Crystal; Space group; Method; Electron band mass [m_e]
monoclinic RbZrO2F; No. 11; ML-r2SCAN+rVV10; 1.3